Machine-learning estimates, not calculations

- P63/mmc Co(0001) on I41md TaP(103): ML-r2SCAN+rVV10 work of separation 3.7 J/m²
- Cu2CdGeTe4(001) (I-42m) grown on RbSmO2(0001) (R-3m): ML-r2SCAN+rVV10 work of separation 0.4 J/m²
- Ru(0001) (P63/mmc) grown on YbHg(110) (Pm-3m): ML-r2SCAN+rVV10 work of separation 3.1 J/m²
- I4/mmm NbGa3(001) on Pm-3n Nb3Au(111): ML-r2SCAN+rVV10 work of separation 3.4 J/m²
- PbSe(110) (Fm-3m) grown on GeSe(001) (Pnma): ML-r2SCAN+rVV10 work of separation 0.4 J/m²
- film of Os(0001) on Al-terminated 211 MAX-type Ti2AlC(0001): ML-r2SCAN+rVV10 (remark: this method has passed no lab check, and failed one on pairs that react) work of separation 4.5 J/m²
- WN(10-10) (P-6m2) grown on BaSe3(100) (P-421m): ML-r2SCAN+rVV10 (remark: this method failed a lab check: work of separation) work of separation 0.5 J/m²
- Pm-3m ScRh3(100) on Fm-3m K2Te(110): ML-r2SCAN+rVV10 (remark: this method failed a lab check: work of separation) work of separation 1.3 J/m²
- Cmcm CaAg(001) on Pm-3m LaMg(100): ML-r2SCAN+rVV10 work of separation 1.3 J/m²
- RuO2(101) (P42/mnm) grown on NbAs(001) (I41md): ML-r2SCAN+rVV10 work of separation 4.3 J/m²
- film of CuAu(101) on ζ-Fe2N-type V2C(111): ML-r2SCAN+rVV10 (remark: this method has passed no lab check, and failed one on pairs that react) work of separation 2.9 J/m²
- Ta(110) (Im-3m) grown on SrSb2O6(10-12) (P-31m): ML-r2SCAN+rVV10 (remark: this method failed a lab check: work of separation) work of separation 3.2 J/m²
- NiSi(111) (Pnma) grown on Ni3Sn4(001) (C2/m): ML-r2SCAN+rVV10 work of separation 2.8 J/m²
- TiSi2(001) (Fddd) grown on ZrN(100) (Fm-3m): ML-r2SCAN+rVV10 work of separation 2.2 J/m²
- Pd3Sn(100) (Pm-3m) grown on TmOI(001) (P4/nmm): ML-r2SCAN+rVV10 (remark: this method failed a lab check: work of separation) work of separation 1 J/m²
- Ag2F(10-10) (P-3m1) grown on FeF2(101) (P42/mnm): ML-r2SCAN+rVV10 (remark: this method failed a lab check: work of separation) work of separation 0.9 J/m²
- Ta3B2(110) (P4/mbm) grown on TaO2(100) (P42/mnm): ML-r2SCAN+rVV10 work of separation 2.9 J/m²
- Ba3SiO5(001) (I4/mcm) grown on Cs2PbCl6(100) (Fm-3m): ML-r2SCAN+rVV10 work of separation 0.4 J/m²
- Pm-3m SrZrO3(110) on Fm-3m LiI(100): ML-r2SCAN+rVV10 work of separation 0.6 J/m²
- Pm-3m LaSn3(100) on Fm-3m LaSe(100): ML-r2SCAN+rVV10 work of separation 1.4 J/m²
- NbP(101) (I41md) grown on HfS2(0001) (P-3m1): ML-r2SCAN+rVV10 (remark: this method failed a lab check: work of separation) work of separation 0.5 J/m²
- SiC(100) (F-43m) grown on BeO2H2(011) (P212121): ML-r2SCAN+rVV10 work of separation 1.7 J/m²
- PdCoO2(0001) (R-3m) grown on Pd4S(110) (P-421c): ML-r2SCAN+rVV10 work of separation 3.8 J/m²
- Na2PtO2(011) (Immm) grown on Bi2O2Te(101) (I4/mmm): ML-r2SCAN+rVV10 work of separation 0.6 J/m²